| compound | symmetry | theory | remark | predicted E_gap [eV] |
|---|---|---|---|---|
| As2Ba3Bi3Mg3Sc | No. 12 | ML-HSE | - | 0.78 |
| BiF8RbSn2 | No. 2 | ML-HSE | - | 4.45 |
| CdCsNdTe3 | No. 63 | ML-HSE | 4f levels left out | 2.14 |
| Ca11MgSb9 | No. 160 | ML-HSE | - | 0.00 |
| Ac3N5Nb2S2 | No. 139 | ML-HSE | - | 0.72 |
| F6RbScZn | No. 2 | ML-HSE | - | 7.69 |
| MnTe4Ti2 | No. 8 | ML-HSE | - | 0.03 |
| BeCr2O12Sc4Sn2 | No. 62 | ML-HSE | - | 2.93 |
| ordered K0.75Na0.25BaZrF7 | No. 62 | ML-HSE | - | 8.40 |
| CFNdO3 | No. 189 | ML-GW (G₀W₀@r2SCAN) | 4f levels left out | 8.50 |
| AlS6Sr2Ta | No. 166 | ML-HSE | - | 0.70 |
| Ag3NiBr8 | C2/m | ML-HSE | - | 0.00 |